# ML estimates for materials that may not exist (not simulated directly)

CaZr2Se2O11 in P213 / ML-r2SCAN / electronic permittivity by r2SCAN: 3.02
Na2AuP in Cmcm, Co on Au's site / ML-r2SCAN+rVV10 with HSE06 band edges (remark: further charges may be stable) / transition level above valence band (+1/0): 0.26 eV
MoCr2B4 in Immm / ML-r2SCAN / phonon-limited resistivity at 300 K: 24.9 μΩ cm
ZrCoBi(110)/BaSnO3(110) junction / ML-r2SCAN+rVV10 with HSE06 band edges / valence offset (film less substrate): 2.77 eV
Hf6Al3Ge4Cu3Te2 in I-4m2 / ML-r2SCAN+rVV10 / bulk modulus: 103 GPa
CoMg/SiO2 / ML-r2SCAN (remark: a learned potential made the glass; this method failed a lab check) / effective work function: 3.29 eV
Sb3AsSe6 in P-3 / ML-r2SCAN and r2SCAN+rVV10 / electronic permittivity: 16.1
ErSi on ZnO(000-1) / ML-r2SCAN / interface energy: -5.02 J/m²
Mo(110) on YTaO4(010) (M′-fergusonite structure) / ML-r2SCAN+rVV10 with HSE06 band edges / electron barrier: 1.11 eV
Ba3Sb2S7 in C2/c, F-for-S substitution, in the growth that favours it most / ML-r2SCAN+rVV10 with HSE06 band edges (remark: further charges may be stable) / formation energy with Fermi level in mid gap: 1.06 eV
AgNdOGe in P-3m1 / ML-r2SCAN (remark: 4f levels left out) / predicted band gap: 0.00 eV
Ba3PtNa2Al3 in P-62m / ML-r2SCAN / phonon-limited resistivity at 300 K: 82 μΩ cm
Sc3O4Br in P21/m / ML-r2SCAN / formation energy: -3.53 eV/atom
Ca4Ir in I41/amd / ML-r2SCAN, quasi-harmonic to first order / mean linear thermal expansion at 300 K by r2SCAN: 14.5 10⁻⁶/K
BaPdLi2Ge in I4mm / ML-r2SCAN / shear modulus: 15.0 GPa
DyRh3Si2 in P6/mmm, (20-21) face / ML-r2SCAN / surface energy: 1.89 J/m2
Si0.875Ge0.125/GaAs0.375P0.4375Sb0.1875 on GaAs0.8125Sb0.1875(110) / ML-HSE06 with spin–orbit coupling (remark: this method failed a lab check) / hole barrier from the first layer into the second: -0.02 eV
interface of PbTi0.75Hf0.25O3 with LaSc0.75Ga0.25O3, strained to Ba0.5Pb0.5Sn0.5Ti0.5O3 (001) / an ML model of a dielectric-dependent hybrid with spin–orbit coupling (remark: this method failed a lab check) / hole barrier from the first layer into the second: 0.92 eV
glassy 52.9SrO-41.3SiO2-5.8Ta2O5 (mol%) / ML-r2SCAN (remark: a learned potential made the glass) / formation energy: -3.17 eV/atom
interface of Al0.5In0.5P with Al0.875Ga0.125As0.75P0.25, strained to AlAs0.75Sb0.25 (001) / ML-HSE06 with spin–orbit coupling (remark: this method failed a lab check) / electron barrier from the first layer into the second: -0.07 eV
HfSiS/1L-SnSe contact / ML-r2SCAN+rVV10 with HSE06 band edges (remark: this method failed a lab check) / electron barrier: 1.30 eV
Ba3CaGa6Au4 in I-43d, (100) surface / an ML model of the study of adsorption in HSE06+D4 (starting from r2SCAN's structures) / adsorption energy of H by HSE06+D4: -0.39 eV
Mo2N on AlN(10-10) / ML-r2SCAN with HSE06 band edges (remark: this method failed a lab check) / electron barrier: 2.97 eV
ScSi(010)/SrSnO3(001) stack / ML-r2SCAN+rVV10 (remark: this method failed a lab check) / work of separation: 2.56 J/m²
DyNi2B2C in I4/mmm, (118) face / ML-r2SCAN / work function: 3.75 eV
CaSiO3 in P21/c, Li on Ca's site / ML-HSE06 (remark: further charges may be stable) / transition level above valence band (0/-1): 1.04 eV
CeTh2S3 in P-3m1 / ML-r2SCAN / plasma frequency: 4.20 eV
glassy Si49Zr25H26 (ρ = 2.102 g/cm³) / ML-r2SCAN (remark: a learned potential made the glass) / static dielectric constant: 16.5
Y3BiO6 in R-3, interstitial Nd / an ML model of the study of a defect (r2SCAN, against HSE06's band edges) (remark: further charges may be stable) / defect's formation energy in mid-gap, under the growth that favours it: 4.38 eV
TiCu2Al on GaSb(001) / ML-r2SCAN with HSE06 band edges (remark: this method failed a lab check) / electron barrier: 0.25 eV
amorphous SiO2/HfO2 with an oxide layer of 75% Cs and 25% Ba / ML-r2SCAN (remark: a learned potential made the glass; this method failed a lab check; the HfO2 is largely crystalline) / threshold shift: -2.076 V
Cs4RbHfSiF13 in P3m1 / ML-r2SCAN, quasi-harmonic to first order / mean linear thermal expansion at 300 K by r2SCAN: 28.3 10⁻⁶/K